* MgY (R-3m): ML-DFT (r2SCAN) Debye temperature (Θ_D) 295 K
* La₅Sn (#65): ML-DFT (r2SCAN) Debye temperature (Θ_D) 172 K